Rough figures, taken from calculations and perturbed at random

| compound | symmetry | case | theory | remark | result |
|---|---|---|---|---|---|
| zinc-blende InP | F-43m | Zn on In's site next to interstitial H | approximate HSE06 | - | binding energy (positive if they attract) (between neutral defects) 2.27 eV |
| zinc-blende GaSb | F-43m | missing Sb atom beside Zn substituting for Ga | approximate HSE06 | v_Sb can rearrange into a lower defect | E_B (neutral) 1.17 eV |
| low quartz (SiO2) | - | 1NN complex of Mg at a site normally held by Si with P at a site normally held by Si | approximate HSE06 | the host may rearrange around Mg_Si–P_Si(-3); Mg_Si–P_Si(-3) may not be converged | binding energy associated with Mg_Si(-2) + P_Si(-1) → Mg_Si–P_Si(-3) -0.34 eV |
| 4H-SiC | P63mc | aluminum substituting for silicon paired with a missing silicon atom | approximate HSE06 | Al_Si–v_Si(0) can rearrange into a lower defect; Al_Si–v_Si can rearrange into a lower defect; v_Si can rearrange into a lower defect | charge-conserving binding energy for Al_Si(0) + v_Si(0) → Al_Si–v_Si(0) 0.17 eV |
| corundum (Al2O3) | - | N in place of one O atom next to a Cu_i interstitial | approximate HSE06 | the host may rearrange around N_O–Cu_i(-2); the host may rearrange around Cu_i(-1) | binding energy at E_F = the conduction band's bottom -0.12 eV |
| diamond cubic Si | Fd-3m | Bi_Si-N_i pair | approximate HSE06 | - | defect-pair binding energy for Bi_Si(+1) + N_i(-1) → Bi_Si–N_i(0) 0.81 eV |
| Hf0.5Zr0.5O2 in hafnia's polar orthorhombic form, with Hf and Zr in alternate (001) planes | - | Ga_Hf-Sc_Hf complex | approximate HSE06 | the host may rearrange around Ga_Hf–Sc_Hf(0) | binding energy in the neutral charge state 0.76 eV |
| zinc-blende ZnTe | - | nearest-neighbor pair of a V_Zn vacancy and the zinc vacancy | approximate HSE06 | v_Zn–v_Zn can rearrange into a lower defect | pair binding energy at total charge -3 -0.22 eV |
| monoclinic HfO2 | P21/c | O vacancy and a single Hf vacancy side by side | approximate HSE06 | the host may rearrange around v_Hf–v_O(0); the host may rearrange around v_Hf(-2) | fixed-charge binding energy for v_Hf(-2) + v_O(+2) → v_Hf–v_O(0) 2.87 eV |
| bulk 2H-MoS2 | - | niobium at a molybdenum site next to a hydrogen interstitial | approximate HSE06 | - | defect-pair binding energy for Nb_Mo(-1) + H_i(+1) → Nb_Mo–H_i(0) 0.66 eV |
| tetragonal GeO2 | - | Ga at a site normally held by Ge and Ga on the Ge sublattice side by side | approximate HSE06 | - | Fermi-level-dependent binding energy at the conduction band's bottom -0.66 eV |
| β-Si3N4 | - | Mg occupying one Si site and Mg on the Si sublattice on neighbouring sites | approximate HSE06 | the host may rearrange around Mg_Si–Mg_Si(0) | binding energy (positive if they attract) (between neutral defects) 1.91 eV |
| 2H-WS2 | - | complex of Cl in place of one S atom and a V_S vacancy | approximate HSE06 | - | binding energy (positive if they attract) (Fermi level at the valence band's top) 0.21 eV |
| monoclinic ZrO2 | - | Sc_Zr-Si_Zr complex | approximate HSE06 | some electrons of Sc_Zr–Si_Zr(-3) may be the host's own; some electrons of Si_Zr(-2) may be the host's own | binding energy when E_F lies at the conduction band's bottom -0.14 eV |
| cubic Y2O3 | - | F on O's site next to N on O's site | approximate HSE06 | - | binding energy, neutral complex from neutral partners 3.32 eV |
| bixbyite In2O3 | Ia-3 | C_O-F_O pair | approximate HSE06 | - | binding energy (positive if they attract) (C_O(+2) + F_O(+1) → C_O–F_O(+3)) -0.28 eV |
| anatase TiO2 | - | Nb on Ti's site next to a vacancy of Ti | approximate HSE06 | the host may rearrange around Nb_Ti–v_Ti(+1); the host may rearrange around v_Ti(0) | pair binding energy (Nb_Ti(+1) + v_Ti(0) → Nb_Ti–v_Ti(+1)) 0.11 eV |
| diamond-cubic Ge | Fd-3m | complex of B replacing a Ge atom and an O_i interstitial | approximate HSE06 | - | binding energy (positive if they attract) (B_Ge(-1) + O_i(0) → B_Ge–O_i(-1)) 0.77 eV |
| B4 ZnO | - | S on O's site next to S on O's site | approximate HSE06 | the host may rearrange around S_O(+2) | binding energy (positive if they attract) (S_O(0) + S_O(+2) → S_O–S_O(+2)) 0.99 eV |
| zinc-blende ZnS | - | Ag_Zn-Cl_S complex | approximate HSE06 | - | binding energy with the Fermi level at the valence band's top 0.09 eV |
| tetragonal SrTiO3 | I4/mcm | F_O substitution paired with Nb on the Ti site | approximate HSE06 | sensitive to the host's soft mode; the perfect host can distort, which the reference lacks | energy released by the reaction F_O(+1) + Nb_Ti(+1) → F_O–Nb_Ti(+2) -0.36 eV |
| zinc-blende GaAs | F-43m | Cu occupying one Ga site in the first coordination shell of Se on the As sublattice | approximate HSE06 | - | energy gain upon Cu_Ga(-2) + Se_As(+1) → Cu_Ga–Se_As(-1) 0.75 eV |
| rock-salt MgO | - | V_Mg-H_i pair | approximate HSE06 | - | pair binding energy for a Fermi level at the valence band's top 1.42 eV |
| cubic BN | - | nearest-neighbour pair of S on the N sublattice and the S-on-N substitution | approximate HSE06 | - | binding energy with the Fermi level at the conduction band's bottom 0.64 eV |